Estimated by a model fitted to DFT

Cmcm CaTi2O4(001) on Cmcm NiB(010) was studied in ML-r2SCAN+rVV10, where its W_sep equals 1.89 J/m^2.

Li (110) bonded to cubic perovskite-type SrMoO3 (110) was studied in ML-r2SCAN+rVV10 (remark: this method has passed no lab check, and failed one on pairs that react), where its W_sep equals 1.61 J/m^2.

a RuSi (100) [P213]/ScPtSb (110) [F-43m] stack was studied in ML-r2SCAN+rVV10, where its W_sep equals 2.58 J/m^2.

Within ML-r2SCAN+rVV10, Fm-3m HgF2(110) on Pmc21 InGaN2(100) [wurtzite (11-20)] is found to have a W_sep of 1.77 J/m^2.

Within ML-r2SCAN+rVV10, an YSi2 (103) [I41/amd]/La2BiO2 (103) [I4/mmm] stack is found to have a W_sep of 1.44 J/m^2.

an Al (110) [Fm-3m]/GdScO3 (110) [Pnma] stack was studied in ML-r2SCAN+rVV10 (remark: this method failed a lab check: work of separation), where its W_sep equals 1.47 J/m^2.

a GeO2 (100) [P42/mnm]/Cu2CdGeTe4 (110) [I-42m] stack was studied in ML-r2SCAN+rVV10, where its W_sep equals 0.48 J/m^2.

Within ML-r2SCAN+rVV10, Fd-3m YNi2(111) on P6/mmm NbAu2(11-20) is found to have a W_sep of 3.58 J/m^2.

a Sc5Si3 (10-10) [P63/mcm]/TiB (101) [Pnma] stack was studied in ML-r2SCAN+rVV10, where its W_sep equals 4.27 J/m^2.

Within ML-r2SCAN+rVV10, P63/mmc Ti(10-10) on Fm-3m Al(100) is found to have a W_sep of 3.67 J/m^2.

Within ML-r2SCAN+rVV10, Im-3m Na(110) on P63/mmc PdTe(10-10) is found to have a W_sep of 1.47 J/m^2.

Within ML-r2SCAN+rVV10, a PtSn2 (110) [Fm-3m]/BaO2 (001) [I4/mmm] stack (remark: this method failed a lab check: work of separation) is found to have a W_sep of 0.52 J/m^2.

Within ML-r2SCAN+rVV10, Fm-3m VH2(111) on I4/mmm Bi2O2Te(101) (remark: this method failed a lab check: work of separation) is found to have a W_sep of 0.65 J/m^2.

Within ML-r2SCAN+rVV10, a CuAl (10-1) [C2/m]/Ti3AlN (111) [Pm-3m] stack is found to have a W_sep of 3.18 J/m^2.

a NiGe (001) [Pnma]/KInTe2 (100) [I4/mcm] stack was studied in ML-r2SCAN+rVV10 (remark: this method failed a lab check: work of separation), where its W_sep equals 0.65 J/m^2.

Within ML-r2SCAN+rVV10, a NbIr3 (110) [Pm-3m]/PrScO3 (100) [Pnma] stack (remark: this method failed a lab check: work of separation) is found to have a W_sep of 2.52 J/m^2.

Within ML-r2SCAN+rVV10, a ZnSe (100) [F-43m]/NaInSe2 (10-14) [R-3m] stack is found to have a W_sep of 0.64 J/m^2.

Pm-3m YPt3(100) on Fm-3m CsF(110) was studied in ML-r2SCAN+rVV10 (remark: this method failed a lab check: work of separation), where its W_sep equals 0.97 J/m^2.

a V3Si (100) [Pm-3n]/YB2 (10-11) [P6/mmm] stack was studied in ML-r2SCAN+rVV10, where its W_sep equals 3.15 J/m^2.

Pna21 ZnCl2(010) on P63cm GdInO3(10-10) was studied in ML-r2SCAN+rVV10, where its W_sep equals 1.34 J/m^2.

Within ML-r2SCAN+rVV10, a ZrN (100) [Fm-3m]/HfB12 (100) [Fm-3m] stack is found to have a W_sep of 2.88 J/m^2.

Within ML-r2SCAN+rVV10, a Na (110) [Im-3m]/GaN (100) [F-43m] stack (remark: this method failed a lab check: work of separation) is found to have a W_sep of 2.29 J/m^2.

Within ML-r2SCAN+rVV10, a LaS (100) [Fm-3m]/Mo3B2 (201) [P4/mbm] stack is found to have a W_sep of 1.91 J/m^2.

a Ti3Se4 (11-20) [P63/m]/Ni2Si (101) [Pnma] stack was studied in ML-r2SCAN+rVV10, where its W_sep equals 1.59 J/m^2.